## Pd2Pt3(105) slab [I4/mmm, No. 139]
ML-r²SCAN results
work function: 5.49 eV

## non-crystalline Sn0.42In0.33Zr0.25O1.84
ML-r²SCAN results
remark: a learned potential made the glass
static dielectric constant ε0: 16.9

## LiRh3O6(20-3) slab [Cm, No. 8]
an ML model of the study of adsorption in HSE06+D4 (starting from r²SCAN's structures) results
E_ads of OH (HSE06+D4): 0.36 eV

## non-crystalline Ti0.5B0.5O1.75
ML-r²SCAN+rVV10 results
remark: a learned potential made the glass
formation energy: -2.91 eV atom⁻¹